Formula  Symmetry  Theory  Remark  Result
MgSiO5Te  R-3  ML-r²SCAN+rVV10  -  ΔHf -2.3 eV atom⁻¹
a-In50Si23Te21Sb6  -  ML-r²SCAN with HSE06's shift  a learned potential made the glass; this method failed a lab check  predicted Tauc gap energy ET 0.4 eV
PdNiAl2Nb2Ti2  P4mm  ML-DFT-r2SCAN  -  free-carrier plasma frequency 3.4 eV
Zr21Y6C26  Fm-3m  ML-DFT-r2SCAN  -  ΔHf -0.8 eV atom⁻¹